Output of a DFT surrogate for known or invented materials (not calculations).

| formula | method | remark | band offset VBM(Al0.875Ga0.125As0.75Sb0.25) − VBM(In0.875Al0.125P) [eV] |
|---|---|---|---|
| Al0.875Ga0.125As0.75Sb0.25/InxAl1−xP (x = 0.875) heterojunction, strained to GaP (001) | ML-HSE06 + spin-orbit coupling | this method failed a lab check | 0.45 |